(001) Sr2CuMo2BrO8 surface (#15) by ML-r²SCAN => ionization potential (IP) 5.46 eV
sodium gallium telluride (NaGaTe2) (#33), (110) surface plane by ML-r²SCAN => ionization potential (IP) 5.29 eV